Estimated by a model fitted to DFT

A vacancy of Hf next to a vacancy of Hf in HfO2 in Pca21 was studied in ML-estimated HSE06, where its binding energy Eb (neutral defects, isolated defects minus complex) equals 1.51 eV.

Within surrogate HSE06, the complex formed by a Mg substitutional on Si and an Al substitutional on C (Mg_Si–Al_C) in 4H-SiC is found to have a binding energy Eb (Fermi energy at the valence band edge, isolated defects minus complex) of 2.21 eV.